W4B3(001) (space group No. 12) was studied in ML-BEEF-vdW, on RPBE's structures, where its ΔE_CO* (BEEF-vdW) equals -1.85 eV.
AuCrTe2(10-11) (space group No. 166) was studied in ML-DFT-r2SCAN, where its meta-GGA (r2SCAN) adsorption energy for *H equals 0.30 eV.
Within ML-RPBE, FePdTe2(11-3) (space group No. 7) is found to have a N adsorption energy (RPBE) of 1.71 eV.
Bi2MoO6(20-1) (space group No. 5) was studied in ML-DFT-r2SCAN, where its meta-GGA (r2SCAN) adsorption energy for *F equals 0.97 eV.
The (101) surface of FeAlGe (space group P4/nmm) was studied in ML-RPBE, where its N adsorption energy (RPBE) equals -0.22 eV.
Within ML-RPBE, CaZnSn2P4(110) (space group No. 109) is found to have a H adsorption energy (RPBE) of -0.31 eV.
Within ML-RPBE, ordered GeSe0.5S0.5(101) (space group No. 31) is found to have a H adsorption energy (RPBE) of 0.78 eV.
Hf2NbGe2(211) (space group No. 127) was studied in ML-RPBE, where its H adsorption energy (RPBE) equals -1.17 eV.
Sm2Tc3Ga(0001) (space group No. 194) was studied in an ML model of the study of adsorption in HSE06 (starting from r2SCAN's structures), where its E_ads(H) from HSE06 equals -0.77 eV.
scheelite-type hafnium germanate(001) was studied in ML-DFT-r2SCAN, where its *CO adsorption energy ΔE from r2SCAN equals -0.56 eV.
Li4NbO6(012) (space group No. 24) was studied in ML-RPBE, where its H adsorption energy (RPBE) equals -1.84 eV.
Co2CrSb(110) (space group No. 225) was studied in ML-DFT-r2SCAN, where its *CO adsorption energy ΔE from r2SCAN equals -2.23 eV.
Hf4TiN6(130) (space group No. 63) was studied in an ML model of the study of adsorption in HSE06 (starting from r2SCAN+rVV10's structures), where its E_ads(S) from HSE06 equals -1.80 eV.
Within ML-DFT-r2SCAN, Mg3Ni4(107) (space group No. 139) is found to have a meta-GGA (r2SCAN) adsorption energy for *H of -0.81 eV.
InAl(BO3)2(221) (space group No. 5) was studied in an ML model of the study of adsorption in HSE06 (starting from r2SCAN's structures), where its E_ads(H) from HSE06 equals 0.02 eV.
The (110) surface of K2Na2HgSb2 (space group P42/mbc) was studied in ML-RPBE, where its DFT-RPBE CO adsorption energy equals -0.07 eV.